Rough figures, taken from calculations and perturbed at random

approximate HSE06 run on baddeleyite (ZrO2), Sc_Zr substitutional defect as a nearest neighbour of Nb on the Zr sublattice finished: pair binding energy at total charge -2 = -0.02 eV
approximate HSE06 run on HfZrO4 in Pc, nearest-neighbour configuration of substitutional Ga on the Hf site and the N-on-O substitution, an ordered alloy (remark: Ga_Hf–N_O(+4) has rearranged away from the named sites) finished: E(+4/+3) − E_VBM = 0.46 eV
approximate HSE06 run on wurtzite GaN, In_Ga-V_N complex finished: binding energy at E_F = the conduction band's bottom = 0.93 eV
approximate HSE06 run on polar orthorhombic HfO2, H atom at an interstitial site beside a Sr atom occupying a Hf site (remark: the host may rearrange around Sr_Hf–H_i(+2); the host may rearrange around Sr_Hf(+1)) finished: association energy for Sr_Hf(+1) + H_i(+1) → Sr_Hf–H_i(+2) = -0.08 eV
approximate r2SCAN run on In2O3 in Ia-3, +4 state of interstitial Sn, bixbyite (remark: In r2SCAN a form with the displaced host atom further from the guest, or the host further rearranged, lies up to 0.9 eV below the lowest compact form; The r2SCAN search in 320 sites also met a path whose top is at only about 1.4 eV; The lowest form's or the saddle's largest moves, in the smaller cell and then in HSE06, add up to over 0.8 Å, so HSE06's value is less sure) finished: migration barrier (in all three dimensions) = 1.77 eV
approximate HSE06 run on alpha-quartz SiO2 in P3221, As on Si's site next to a vacancy of O finished: neutral complex dissociation energy = 2.06 eV
approximate HSE06 run on α-Al2O3 in R-3c, Ge on the Al site beside C at an O site finished: binding energy with the Fermi level at mid-gap = 1.42 eV
approximate r2SCAN run on SiC, As_i in charge state +3, 4H finished: migration barrier (within the (0 0 1) plane) = 1.63 eV
approximate HSE06 run on β-Ga2O3 in C2/m, Zr on the Ga sublattice immediately neighbouring the O vacancy (remark: Zr_Ga–v_O(+3) has rearranged away from the named sites) finished: binding energy (Fermi level at the host's own trapped hole's level) = -1.01 eV
approximate r2SCAN run on zinc-blende GaAs, Hf_Ga-V_Ga pair [-2] finished: activation energy for migration (in all three dimensions) = 2.2 eV
approximate HSE06 run on wurtzite AlN, Ge replacing an Al atom paired with Ti replacing an Al atom finished: +1/-1 level relative to the VBM = 4.05 eV
approximate HSE06 run on Si-I, Sb at a Si site beside an As atom occupying a Si site finished: binding energy (positive if they attract) (Fermi level at the valence band's top) = -0.53 eV
approximate HSE06 run on hexagonal La2O3, Y-on-La substitution with Ge on the La sublattice as its nearest neighbour (remark: Ge_La–Y_La(-1) has rearranged away from the named sites; the host may rearrange around Ge_La–Y_La(-1)) finished: +1/-1 level, VBM-referenced = 3.44 eV
approximate HSE06 run on 2H-MoS2 in P63/mmc, single F atom replacing S adjacent to C occupying one S site finished: complex binding energy for total charge -2 = 0.58 eV
approximate r2SCAN run on Si2N2O in Cmc21, Zr in interstitial configuration, q = +2, orthorhombic, unpaired electrons: 2 finished: migration barrier (along [0 0 1]) = 1.07 eV